Machine-learning estimates, not calculations

* KZnF$_3$(110)/SrTiO$_3$(100): estimated r2SCAN+rVV10 work of separation W$_{sep}$ 1.02 J m-2